Estimates for ideal, clean interfaces

| Compound | Method | Remark | Work of separation [J/m²] |
|---|---|---|---|
| molybdenum disilicide-type MoSi2(101) covered by TiN(001) | ML-r²SCAN+rVV10 | this method has passed no lab check, and failed one on pairs that react | 1.9 |
| MnBi(10-10)/Mg2Sn(110) junction | ML-r²SCAN+rVV10 | this method failed a lab check: work of separation | 0.9 |
| Fe3Al2Si4(010)/Ni(100) junction | ML-r²SCAN+rVV10 | - | 4.5 |
| ThN(111)/Ho2O2Se(0001) junction | ML-r²SCAN+rVV10 | this method failed a lab check: work of separation | 3 |